Estimated by a model fitted to DFT

ML-estimated HSE06 gives a nearest-neighbor pair of titanium replacing a zinc atom and a copper atom occupying a zinc site in wurtzite ZnO a binding energy for all-neutral constituents of 0.6 eV.
ML-estimated HSE06 gives a single Mn atom replacing La and a vacancy left by a missing O atom side by side in hexagonal La2O3 a binding energy (positive if they attract) (Mn_La(+2) + v_O(+2) → Mn_La–v_O(+4)) of 0.11 eV.
estimated HSE06 predicts that the B_Zr-Sc_Hf pair in HfZrO4 (Pc) (an ordered alloy) has an energy released by the reaction B_Zr(-3) + Sc_Hf(-1) → B_Zr–Sc_Hf(-4) of -0.24 eV.
ML-estimated HSE06 predicts that Cl on O's site next to interstitial F in zircon-type HfSiO4 has a neutral complex dissociation energy of 5.99 eV.
ML-estimated HSE06 gives a complex of bismuth substituting for carbon and a chlorine interstitial in 3C-SiC a pair binding energy (Bi_C(+1) + Cl_i(+1) → Bi_C–Cl_i(+2)) of -0.15 eV.
ML-HSE06 predicts that Be on the Ga site paired with an extra, interstitial F atom in zinc-blende GaAs has a binding energy of the pair in charge state 0 of 0.7 eV.
ML-estimated HSE06 gives As on the S site next to a P atom occupying a S site in 2H-MoS2 (P63/mmc) a neutral complex dissociation energy of 0.43 eV.
ML-HSE06 predicts that one Sr atom in place of a host W atom and the B_W substitutional defect side by side in bulk 2H-WSe2 has a binding energy (positive if they attract) (B_W(0) + Sr_W(0) → B_W–Sr_W(0)) of 1.77 eV.
ML-predicted HSE06 predicts that the nearest-neighbour configuration of the Cu_i defect and the Y-on-Sn substitution in rutile SnO2 has a binding energy of the pair in charge state 0 of 0.83 eV.
ML-predicted HSE06 gives the F_O-Se_O complex in α-Al2O3 a defect-pair binding energy for F_O(+1) + Se_O(+3) → F_O–Se_O(+4) of -0.78 eV.
surrogate HSE06 predicts that a complex of phosphorus on the gallium site and a Be_i interstitial in wurtzite GaN has an energy released by the reaction P_Ga(+2) + Be_i(+2) → P_Ga–Be_i(+4) of -1.71 eV.
surrogate HSE06 gives interstitial Cu beside interstitial Cl in silicon a binding energy with pair and constituents neutral of 0.88 eV.
ML-HSE06 predicts that the Si-on-Ge substitution directly beside Pd substituting for Ge in diamond-cubic Ge (Fd-3m) has a binding energy (positive if they attract) (Fermi level at mid-gap) of 0.07 eV.
ML-HSE06 predicts that the nearest-neighbour pair of the Na_i defect and the Si_Hf substitutional defect in monoclinic HfO2 (P21/c) has a reaction energy gain for Si_Hf(0) + Na_i(+1) → Si_Hf–Na_i(+1) of 0.88 eV.
ML-HSE06 gives P on Ga's site next to interstitial F in monoclinic Ga2O3 a pair binding energy (P_Ga(0) + F_i(-1) → P_Ga–F_i(-1)) of 0.51 eV.
ML-estimated HSE06 gives a K_i interstitial beside substitutional boron on the aluminum sublattice in 2H-AlN a binding energy, neutral complex from neutral partners of 0.62 eV.